Estimates, from a fitted model

ML-estimated fundamental gap [eV]
K<sub>0.8</sub>Rb<sub>0.2</sub>ScTe<sub>2</sub>O<sub>6</sub> (Pnma) | 4.03
DyAuO3 (Pnma) | 2.40
Hg<sub>3</sub>K<sub>2</sub>S<sub>4</sub> | 2.53
AgB<sub>3</sub>Te<sub>5</sub> | 1.64
CuIrPdRbS<sub>4</sub> | 1.00
YbErV2O8 | 3.59
Tl2SBr6 | 2.16
GeNa<sub>4</sub>Nd<sub>2</sub>O<sub>10</sub>Te | 3.84
Al<sub>3</sub>In<sub>4</sub>LaO<sub>12</sub> | 4.22
magnesium selenate (MgSeO<sub>4</sub>) | 5.28
CdGe<sub>3</sub>Rb<sub>2</sub>Te<sub>8</sub> | 1.14
RbCa<sub>0.92</sub>Ce<sub>0.08</sub>Cl<sub>2.25</sub>Br<sub>0.75</sub> | 5.05
Li<sub>2.4</sub>Na<sub>0.6</sub>Sb | 1.50
Sb<sub>0.8</sub>Ag<sub>0.2</sub>AsPbSe<sub>4</sub> (P2<sub>1</sub>/c) | 1.14
Mg2Se3O8 | 4.90
AsCs<sub>3</sub>Nb<sub>2</sub>S<sub>11</sub> | 2.01
Tb3SiAgS7 | 2.59
Ca1.92Sr0.08Sb2S5 | 1.85
Ta<sub>1.4</sub>Nb<sub>0.6</sub>O<sub>5</sub> | 3.66
ClS<sub>4</sub>Sm<sub>3</sub> | 2.47
Pb<sub>0.92</sub>Sr<sub>0.08</sub>Se | 0.36
InSe4Sb2Br0.5H0.5 | 1.36
Li0.1Ga0.54Zn0.9Ge1.46N3 (P63mc) | 3.15
YP<sub>0.08</sub>N<sub>0.92</sub> (Fm-3m) | 1.62
K0.25Na0.75FeO2 | 2.42
Cu<sub>1.8</sub>Ni<sub>0.2</sub>O | 2.41
Bi<sub>4</sub>Eu<sub>3</sub>O<sub>9</sub> | 1.65
AgO<sub>4</sub>VZn | 2.42
Sr<sub>0.02</sub>Ba<sub>0.98</sub>Te | 3.29
In<sub>2</sub>MgSe<sub>2</sub>Te<sub>2</sub> | 1.73
Ag<sub>4</sub>In<sub>9</sub>Pr<sub>3</sub>S<sub>24</sub>Si<sub>2</sub> | 2.09
RbDyTe2 | 2.29